Predictions of a model fitted to DFT (not calculations):

ML-DFT-r2SCAN run on TaMn2Pt9 (P4/mmm) finished: bulk over shear modulus = 2.47
ML-DFT-r2SCAN run on Au4NiPd2 (C2/m) finished: bulk over shear modulus = 4.22
ML-DFT-r2SCAN run on Ag6CrMg (P4/mmm) finished: bulk over shear modulus = 3.13
ML-DFT-r2SCAN run on AuNdSb (P63/mmc) finished: bulk over shear modulus = 2.01
ML-DFT-r2SCAN run on Ac3O4 (C2/m) finished: bulk over shear modulus = 2.36
ML-r²SCAN+rVV10 run on C14H14CoBr4O6 (P-1) finished: bulk over shear modulus = 2.10
ML-DFT-r2SCAN run on Mg4CuPd5AuN5 (I4/mmm) finished: bulk over shear modulus = 2.79
ML-DFT-r2SCAN run on Pt6NiV (P4/mmm) finished: bulk over shear modulus = 2.45